Estimates from a network trained on simulations for real and hypothetical materials (not calculations)

We ran ML-r²SCAN on rhombohedral Sc3O7N (space group No. 160) and found that its effective mass of holes is 3.2 mₑ. When the KBr(110)/Al3Sc(111) interface is calculated with ML-r²SCAN+rVV10 (remark: this method failed a lab check), the W_sep is 0.4 J m-2. We ran ML-r²SCAN on tetragonal Pd26Fe2InAlCa (space group No. 139) and found that its estimated electronic band gap is 0.0 eV. We ran ML-r²SCAN on amorphous As39Ni18Te43 (remark: a learned potential made the glass) and found that its zero-frequency dielectric constant is 23.